Properties predicted by machine learning for known or invented materials.

Within ML-DFT-r2SCAN, Nd<sub>2</sub>MgGa<sub>2</sub>O<sub>7</sub> in P2<sub>1</sub> is found to have a modulus of elasticity in tension of 147 GPa. RhHg3 in P2/m was studied in ML-r2SCAN+rVV10, where its modulus of elasticity in tension equals 55 GPa. Within ML-DFT-r2SCAN, Sr2Cu4ZnSi3 in P-4m2 is found to have a modulus of elasticity in tension of 116 GPa. CaMn<sub>16</sub>O<sub>32</sub> in P1 was studied in ML-r2SCAN+U, where its modulus of elasticity in tension equals 115 GPa.